Neither calculated nor measured, every value below is a machine-learned model's estimate of what the named method would find. Some random noise has been added.

Here the association energy (energy released on pairing, with all species neutral) for a pair of adjacent defects in monolayer MoSe2 comprising the O_Se substitutional defect and the Ag_Mo substitutional defect is given by ML-predicted HSE06 as 0.4 eV.
ML-predicted r2SCAN puts the segregation energy (negative when the best interface site is more stable than a site inside the semiconductor) for one Fe atom in an interstitial position sitting between the TaAl3 (relaxed from COD 4312726) film and the Si(001) surface (remark: an idealized interface) at -2.1 eV.
If ML-predicted r2SCAN is used for a substitutional Mg atom at the Ta2Co/Si(001) interface (remark: an idealized interface), the resulting segregation energy (best interface site versus semiconductor bulk, negative values favour pile-up) is -2.8 eV.
For the Sn/Si(111) interface with a single B interstitial (remark: an idealized interface), the segregation energy (best interface site versus semiconductor bulk, negative values favour pile-up) at the ML-predicted r2SCAN level of theory is -2.3 eV.
The ML-predicted r2SCAN prediction for the segregation energy of an interstitial Cr atom located at the Si(111)/Re boundary (remark: an idealized interface) is -2.4 eV.
The entry for an extra Al atom between lattice sites at the plane of contact between Ta5Si3 and SiGe(001) (remark: an idealized interface) records the ML-predicted r2SCAN solute segregation energy (energy with the dopant at its preferred interface site less that with it in the semiconductor) as about -3.3 eV.
[ML-predicted r2SCAN] The relaxed separation work for an interface holding O at a coverage of 0.61 ML between Rh(111) and β-gallia-type Ga2O3(100) (remark: not checked against measurements) is about 0.2 J/m2.
For the binding energy (cost of moving the two defects far apart, all species neutral) for the nearest-neighbour configuration of Cl substituting for O and a single Ni atom replacing Sn in rutile SnO2, the ML-predicted HSE06 value is about 3.3 eV.
ML-predicted r2SCAN predicts the relaxed separation work for the interface between Ir(111) and rock salt-type TiN(110) containing 11.1 B atoms per square nanometre (remark: not checked against measurements) to be about 4.1 J/m².
If ML-predicted r2SCAN is used for an interface between ZrRh3 (relaxed from COD 1539035) and Ge(110) containing substitutional P on the Ge site (remark: an idealized interface), the resulting dopant segregation energy is -1.58 eV.
